Predictions of a model fitted to DFT for possibly hypothetical materials:

* amorphous SiO2/HfO2 gate stack with 75% Lu–25% Nd oxide dipole layer: ML-r2SCAN meta-GGA (remark: a learned potential made the glass; this method failed a lab check; the HfO2 is largely crystalline) Vt shift -0.326 V
* amorphous SiTiBOxNy (Si:Ti:B = 86:9:5, O:N = 55:45): ML-r2SCAN+rVV10 (remark: a learned potential made the glass) formation energy E_f -2.03 eV per atom
* (101) HfNi2B2 surface (space group I4/mmm): ML-r2SCAN meta-GGA surface energy 3.03 J m⁻²
* K2CuSb (space group Cmcm), temperature: 300 K: ML-r2SCAN+rVV10 isotopically pure lattice thermal conductivity 1.22 W/m-K
* Ho2Te2WO12 (space group Pc): ML-r2SCAN meta-GGA (remark: 4f levels left out) predicted energy band gap 2.99 eV
* Zr (space group P6_3/mmc), isolated Ta solute atom: ML-r2SCAN meta-GGA impurity solution energy relative to its pure element 0.73 eV
* (010) NaVO3 surface (space group Cmcm): ML-r2SCAN meta-GGA E_vac − E_VBM 6.75 eV
* LuMg2OsO4 (space group Amm2): ML-r2SCAN meta-GGA bulk elastic modulus 170 GPa
* TlBe2(BO3)F2 (space group R32): ML-r2SCAN meta-GGA static dielectric constant 8.3
* amorphous Co71Hf20Ni5Al4: ML-r2SCAN meta-GGA (remark: a learned potential made the glass; the modulus is about 15% above a fully relaxed glass's) elastic modulus (E) 143 GPa
* GaN/In0.0625Al0.4375Ga0.5N heterojunction, strained to ZnO (0001): ML-HSE06 with spin–orbit coupling (remark: this method failed a lab check) valence-band edge of GaN above that of In0.0625Al0.4375Ga0.5N 0.22 eV
* Sr(111)–CaWO4(112) (scheelite type) interface: ML-r2SCAN+rVV10 (remark: this method failed a lab check) interfacial cleavage energy 1.10 J m⁻²